Q: What does ML-r2SCAN+rVV10 give for Au2 F8 Sn1 (P-1, No. 2) (at 300 kelvin)?
A: The lattice thermal conductivity along the c axis is 1.65 W/(m·K).

Q: What does ML-r2SCAN with spin–orbit coupling give for C14H15GaBCl4BrO2 (P-1, No. 2)?
A: The conduction-electron spin splitting is 0.0 meV.